Estimates for ideal, clean interfaces

[estimated r2SCAN+rVV10] Pbcn Mo2C(010)/P63/mmc Ti2GaC(0001) junction: work of separation = 4.8 J/m²
[estimated r2SCAN+rVV10] P63/mmc Pt2Si3(0001)/Fm-3m Co2MnSi(110) junction: work of separation = 3.04 J/m²
[estimated r2SCAN+rVV10] Ti(0001) coating on TaB(101) (remark: this method has passed no lab check, and failed one on pairs that react): work of separation = 4.93 J/m²
[estimated r2SCAN+rVV10] Cmcm YSi(001)/Cmcm Sr3Sn2O7(100) junction (remark: this method failed a lab check: work of separation): work of separation = 1.26 J/m²
[estimated r2SCAN+rVV10] P-3m1 PtSe2(0001) on F-43m YNiBi(100) (remark: this method failed a lab check: work of separation): work of separation = 1.1 J/m²
[estimated r2SCAN+rVV10] Pbcn FeAl3Si2(110) on R-3m LaCuO2(11-20) (remark: this method failed a lab check: work of separation): work of separation = 1.28 J/m²
[estimated r2SCAN+rVV10] Fd-3m LuIr2(111)/P-3m1 MgAl2C2(0001) junction (remark: this method failed a lab check: work of separation): work of separation = 2.73 J/m²
[estimated r2SCAN+rVV10] Fm-3m GeTe(100) on P63/mmc SrAgP(10-10): work of separation = 0.69 J/m²
[estimated r2SCAN+rVV10] P63/mmc Ti(10-10)/I4/mmm TiGa3(101) junction: work of separation = 4.17 J/m²
[estimated r2SCAN+rVV10] I4/m Nb21S8(100)/P-3m1 BaMg2Bi2(0001) junction (remark: this method failed a lab check: work of separation): work of separation = 1.55 J/m²
[estimated r2SCAN+rVV10] Pm-3m ScPt3(100)/Fm-3m Au(100) junction: work of separation = 3.92 J/m²
[estimated r2SCAN+rVV10] I-42m Zr3GeO8(001)/Fd-3m ZnAl2S4(100) junction: work of separation = 1.06 J/m²
[estimated r2SCAN+rVV10] Fm-3m Co2FeAl(111)/Pm-3n Mo3Ga(111) junction: work of separation = 5.63 J/m²
[estimated r2SCAN+rVV10] P4/mmm TiAlN2(001) [rock salt (100)]/I-42m NiSi3P4(102) junction (remark: this method failed a lab check: work of separation): work of separation = 1.94 J/m²
[estimated r2SCAN+rVV10] I4/mcm W2B(001)/P-4m2 InGaP2(001) [zincblende (100)] junction (remark: this method failed a lab check: work of separation): work of separation = 3.68 J/m²
[estimated r2SCAN+rVV10] F-43m LiAlSi(110)/F-43m GaSb(100) junction: work of separation = 0.95 J/m²